Surrogate-model predictions

Pbcn Mo<sub>2</sub>C(101) grown on P2<sub>1</sub>/m Ir<sub>4</sub>Si<sub>5</sub>(001)
functional: surrogate r2SCAN+rVV10
work of separation: 4.52 J/m²